| crystal | space group | case | method | remark | result |
|---|---|---|---|---|---|
| K2CuPt2O6 | C2/m | (20-1) surface, from the bulk band edges | ML-DFT-HSE06 | - | ionization energy 4.78 eV |
| Ba2GeS4 | I-4 | - | ML-DFT-HSE06 | - | estimated band gap 3.55 eV |
| LiFeTiO4 | No. 74 | - | ML-r2SCAN+U | - | formation energy -2.54 eV/atom |
| TiTaF7 | No. 4 | - | ML-r2SCAN+U | - | shear modulus 25.3 GPa |
| C6Cu2F12 | P21/c | (011) surface | ML-DFT-r2SCAN | - | ionization energy 7.04 eV |
| Pt3Se2 | No. 155 | - | ML-PBEsol+SOC | - | phonon-limited resistivity at 300 K 20.2 μΩ cm |
| strontium in copper at 600 K | - | - | ML-DFT-r2SCAN | - | free energy of segregation to grain boundaries -1.97 eV |
| In2W3O12 | P213 | - | ML-DFT-r2SCAN | - | formation energy -2.14 eV/atom |
| Ca5Nb9In4Cu2 | No. 47 | - | ML-DFT-r2SCAN | - | estimated band gap 0.00 eV |
| interface of PbTiO3 with NaNbO3, coherently strained to (001)-oriented YAl0.25Lu0.75O3 | - | - | an ML model of a dielectric-dependent hybrid+SOC | this method failed a lab check | electron barrier from the first layer into the second -0.18 eV |
| cuprous aluminate | No. 65 | - | ML-DFT-r2SCAN | - | static dielectric constant 8.6 |
| MnSi8As7S8 | No. 1 | (010) slab, from the bulk band edges | ML-DFT-r2SCAN | - | ionization energy 5.63 eV |
| NaCuZr2F11 | No. 2 | - | ML-DFT-r2SCAN | - | mean electron effective mass 30 m_e |
| Cu2Sn3Nb2O12 | No. 2 | - | ML-DFT-HSE06 | - | static dielectric constant 17.9 |
| GaSb (001) covered by VPt3 | - | - | ML-DFT-r2SCAN | - | interface energy 0.15 J/m² |
| film of Ag3Zr on Al2O3 | - | - | ML-DFT-r2SCAN | a learned potential made the glass; this method failed a lab check | effective work function 3.94 eV |
| bilayer SnP | - | - | ML-r2SCAN+rVV10 | this method failed a lab check | work of separation 0.364 J/m² |
| interface of Si with GaP0.4375As0.5625, coherently strained to (001)-oriented GaAs | - | - | ML-HSE06+SOC | this method failed a lab check | hole barrier from the first layer into the second 0.02 eV |
| ruthenium monosilicide | No. 198 | Al_Si center | ML-r2SCAN with HSE06 band edges | further charges may be stable | transition level above valence band (0/-1) 0.00 eV |
| ruthenium in iridium at 400 K | - | - | ML-DFT-r2SCAN | - | free energy of segregation to grain boundaries -0.10 eV |
| PrCoSi | No. 129 | - | ML-DFT-r2SCAN | - | bulk modulus 63 GPa |
| H-terminated diamond (111) covered by TiNi2Ga | - | - | ML-r2SCAN with HSE06 band edges | this method failed a lab check | electron barrier 4.78 eV |
| Pmc21 AlInN2(010) [wurtzite (10-10)] on Fd-3m C(111) | - | - | ML-r2SCAN+rVV10 with HSE06 band edges | - | valence offset (film less substrate) -0.39 eV |
| amorphous zinc zirconium oxide (Zn0.87Zr0.13O1.13) | - | - | ML-r2SCAN+rVV10 | a learned potential made the glass | density 5.53 g/cm³ |